Surrogate-model predictions (not first-principles results):

A15 W, dilute Ba impurity; ML-DFT-r2SCAN; enthalpy of solution from the pure element 7.4 eV
CuSc/a-HfO$_{2}$ stack, interfacial oxygen 2 nm⁻²; ML-DFT-r2SCAN (remark: a learned potential made the glass; this method failed a lab check); effective workfunction Φ$_{eff}$ 3.5 eV
Os impurity in Mo at T = 450 K; ML-DFT-r2SCAN; Gibbs free energy of grain boundary segregation -0.9 eV
Ba$_{5}$O$_{10}$Ta$_{2}$ [Cmc2$_{1}$]; ML-DFT-r2SCAN; hole effective mass m$_{p}$* 13 m_0
InBaCu2 [P4mm]; ML-r²SCAN, quasi-harmonic to first order; average linear CTE at 300 K (r2SCAN) 20 ppm/°C
FeGe on 4H-SiC(0001); ML-DFT-r2SCAN; energy per unit interface area 2.2 J/m^2
GdLiP$_{2}$S$_{6}$ [P$\bar{1}$]; ML-r²SCAN+rVV10 (remark: without LO-TO splitting); ω$_{max}$(Γ) 627 cm-1
TaN(11$\bar{2}$0) (P$\bar{6}$2m) deposited on ZnAl$_{2}$O$_{4}$(111) (Fd$\bar{3}$m); ML-r²SCAN+rVV10 with HSE06 band edges (remark: this method failed a lab check); Schottky barrier to the conduction band 3.8 eV
AsSbSi [Pbam]; ML-r²SCANh; ε$_{s}$ 11
ordered PbSe$_{0.5}$S$_{0.5}$ [R$\bar{3}$m], substitutional Li impurity at the Pb site (LiPb); ML-DFT-HSE06 (remark: further charges may be stable); charge-state transition level (0/−) referenced to the VBM 0.0 eV
LaRh3O6 [C2/m], (201) surface; ML-DFT-r2SCAN; ionisation energy 4.2 eV
AgH2Br3 [C2/c], (10-1) surface; ML-DFT-r2SCAN; specific surface energy 0.1 J/m^2
amorphous Si66Al34 oxynitride with 30% N; ML-DFT-r2SCAN (remark: a learned potential made the glass); estimated bandgap energy with band tails included 3.7 eV
Al$_{3}$GeIrSc$_{5}$ [I4/mmm]; ML-DFT-r2SCAN; plasma frequency 2.7 eV
β-Al$_{1.5}$In$_{0.25}$Ga$_{0.25}$O$_{3}$/β-Al$_{1.25}$Ga$_{0.75}$O$_{3}$, (001) orientation, at the in-plane lattice constant of β-Ga$_{2}$O$_{3}$; an ML model of a dielectric-dependent hybrid with spin–orbit coupling (remark: this method failed a lab check); CBO (second layer − the first layer) 0.2 eV
In$_{2}$O$_{5}$Sr$_{2}$ [C2/m], interstitial H (H$_{i}$), defect formation energy minimized over growth conditions; ML-r²SCAN with HSE06 band edges (remark: further charges may be stable); formation energy with the Fermi level at midgap 0.0 eV
ordered CoSi$_{0.5}$Ge$_{0.5}$ [P4/mmm]; ML-DFT-r2SCAN; rigidity modulus 61 GPa
ordered AgSbTe$_{0.5}$Se$_{2.5}$ [Pnma], (2 0 1)-oriented surface; ML-r²SCAN+rVV10; specific surface energy 0.3 J/m^2
P63/m Nb3Se4(10-10) on P-6m2 WC(10-10); ML-r²SCAN+rVV10 (remark: this method failed a lab check); ideal work of separation (W$_{sep}$) 1.8 J/m^2
β-Al$_{1.25}$Ga$_{0.75}$O$_{3}$/β-Al$_{0.25}$In$_{0.25}$Ga$_{1.5}$O$_{3}$, ($\bar{2}$01) orientation, at the in-plane lattice constant of β-Ga$_{2}$O$_{3}$; an ML model of a dielectric-dependent hybrid with spin–orbit coupling (remark: this method failed a lab check); VBO (first layer − the second layer) -0.4 eV
MnPd$_{6}$W [P4/mmm]; ML-DFT-r2SCAN; formation energy from the elements -0.2 eV per atom
CaCl$_{5}$CsHg [C2/c]; ML-r²SCAN+rVV10; estimated electronic band gap 3.4 eV
NbGa$_{3}$(001) (I4/mmm)/Fe$_{4}$N(100) (Pm$\bar{3}$m) junction; ML-r²SCAN+rVV10 (remark: this method failed a lab check); ideal work of separation (W$_{sep}$) 4.0 J/m^2
amorphous zirconium-iron-nickel (55 at.% Zr, 37 at.% Fe and 8 at.% Ni); ML-DFT-r2SCAN (remark: a learned potential made the glass); density 7.1 g cm⁻³
ReSb$_{2}$Sc$_{6}$ [P$\bar{6}$2m]; ML-PBEsol with spin–orbit coupling; ρ(300 K) 119 μΩ·cm
Pt(111) on WSi2(101) (molybdenum disilicide structure); ML-r²SCAN+rVV10 (remark: this method failed a lab check); separation work 4.4 J/m^2
Br$_{2}$O$_{7}$Ti [Cmc2$_{1}$]; ML-r²SCAN+rVV10; compression modulus 35 GPa
ordered MgTe$_{0.5}$S$_{0.5}$ [I$\bar{4}$2d], substitutional Bi impurity at the Te site (BiTe); ML-r²SCAN with HSE06 band edges (remark: further charges may be stable); charge-state transition level (0/−) referenced to the VBM 1.7 eV
CuInS$_{2}$(110) (I$\bar{4}$2d)/ZrSe$_{2}$(0001) (P$\bar{3}$m1) heterojunction; ML-r²SCAN+rVV10 with HSE06 band edges; VBO (film − the substrate) 0.1 eV
Pd(001)/Sn-terminated 211 MAX-type Zr$_{2}$SnC(0001) interface; ML-r²SCAN+rVV10 (remark: this method failed a lab check); separation work 4.0 J/m^2
Nb3Sb on diamond(110); ML-DFT-r2SCAN; energy per unit interface area 3.5 J/m^2
CuDyO$_{2}$ [P2$_{1}$/m], (1 0 $\bar{6}$)-oriented surface, from the bulk band edges; ML-DFT-HSE06 (remark: 4f levels left out); ionisation energy 5.4 eV